Estimates, from a fitted model

Using YAl10Ru2? Its ML-estimated resistivity is 109 μΩ cm.